Estimates, from a fitted model

Table. ML-estimated Debye characteristic temperature [kelvin].
Ge<sub>0.46</sub>Sn<sub>0.54</sub>Sb<sub>4</sub>Te<sub>7</sub>, 171
AlMnRh<sub>2</sub> (space group No. 225), 359
B<sub>6</sub>GeSe<sub>5</sub>, 360
CdNi<sub>3</sub>O, 298
CaMo3, 342
KSb<sub>2</sub>Ir<sub>2</sub>, 172
Nb<sub>2</sub>ScCu, 297
NaCuAs, 254